Estimates, from a fitted model

Table. ML-estimated band gap [eV].
Ga3La9As4Se21 = 1.57
CdAg0.2Cu1.8SnSe4 = 0.94
MgTa2Ti2O10 = 3.55
ZnO0.65S0.35 = 2.88
Zr1.97Ti0.03Se0.4S3.6 = 1.40
Gd3Mg0.5Si0.67Ge0.33S7 = 2.78
Cs6PS5Cl = 3.16
Cd2Te4Ge = 0.96
Mg0.86Zn0.14O = 6.50
CuAlS1.84Se0.16 = 3.32
ScB2BrO4 = 4.60
Cu2Zn0.32Cd0.68SnS4 = 1.38
Zn3B6RuSe14 = 1.96
Rb2Zn0.01Pt0.99I6 = 1.30
Sn2Mg2LiSrSb5 = 0.43
Hf0.1Ti0.9BrO = 1.83
Tl2Hg3(GeS4)2 = 2.37
K0.85Rb0.15LaGeS4 = 3.38
Pb0.8Sr0.2S = 1.19
Al5Ba8O15F = 5.59
La0.52Ti3Bi3.48O12 = 3.58
Sr2GeS2Se2 [P2_1/m, no. 11] = 2.64
Y0.6Al0.4N = 3.11
Ge0.19Ca0.81O = 4.16